Estimated by a model fitted to DFT

When the rhombohedral MoS2(0001)/InP(110) interface is calculated with ML-predicted r2SCAN+rVV10, the work of separation is 0.26 J/m².